Estimated by a model fitted to DFT

Task: estimate the estimated r2SCAN+rVV10 result for Fm-3m Rb2Te(110) on I4/mcm SrS2(112).
Answer: work of interfacial separation 0.75 J/m2

Q: What does estimated r2SCAN+rVV10 give for P4/mbm Mo3B2(201) on F-43m InP(110) (remark: this method failed a lab check: work of separation)?
A: The work of interfacial separation is 2.34 J/m2.

Q: What does estimated r2SCAN+rVV10 give for a PdGe(111) (Pnma)/Ho(10-11) (P63/mmc) stack?
A: The work of interfacial separation is 3.6 J/m2.

Task: estimate the estimated r2SCAN+rVV10 result for a La2BiO2(103) (I4/mmm)/TiGe2(111) (Fddd) stack.
Answer: work of interfacial separation 1.01 J/m2

Q: What does estimated r2SCAN+rVV10 give for a NbPd3(101) (I4/mmm)/Sr(10-11) (P63/mmc) stack?
A: The work of interfacial separation is 2.7 J/m2.

Task: estimate the estimated r2SCAN+rVV10 result for a PdTe2(0001) (P-3m1)/Cu(100) (Fm-3m) stack.
Answer: work of interfacial separation 1.77 J/m2

Q: What does estimated r2SCAN+rVV10 give for an Ag3Sn(001) (Pmmn)/RbAgO(110) (I4/mmm) stack (remark: this method failed a lab check: work of separation)?
A: The work of interfacial separation is 0.54 J/m2.

Task: estimate the estimated r2SCAN+rVV10 result for a TiSi2(111) (Fddd)/Ni(100) (Fm-3m) stack.
Answer: work of interfacial separation 4.49 J/m2

Task: estimate the estimated r2SCAN+rVV10 result for P-3m1 PdTe2(0001) on Pnma PdSi(011).
Answer: work of interfacial separation 1.26 J/m2

Q: What does estimated r2SCAN+rVV10 give for a TaB(010) (Cmcm)/Sn(110) (I41/amd) stack?
A: The work of interfacial separation is 3.46 J/m2.

Q: What does estimated r2SCAN+rVV10 give for a Nb5Te4(100) (I4/m)/SrO(100) (Fm-3m) stack (remark: this method failed a lab check: work of separation)?
A: The work of interfacial separation is 0.25 J/m2.

Q: What does estimated r2SCAN+rVV10 give for a Sc3InN(110) (Pm-3m)/NbN(100) (Fm-3m) stack?
A: The work of interfacial separation is 1.97 J/m2.

Q: What does estimated r2SCAN+rVV10 give for a KN3(001) (I4/mcm)/Zn2SnO4(001) (Imma) [spinel (100)] stack?
A: The work of interfacial separation is 0.63 J/m2.

Q: What does estimated r2SCAN+rVV10 give for a FeNi3(100) (Pm-3m)/K2Se3(010) (Cmc21) stack (remark: this method failed a lab check: work of separation)?
A: The work of interfacial separation is 2.63 J/m2.

Task: estimate the estimated r2SCAN+rVV10 result for a HfS3(001) (P21/m)/IrF3(01-12) (R-3c) stack.
Answer: work of interfacial separation 0.6 J/m2

Task: estimate the estimated r2SCAN+rVV10 result for Fd-3m YPt2(110) on Cmcm TlI(001) (remark: this method failed a lab check: work of separation).
Answer: work of interfacial separation 1.02 J/m2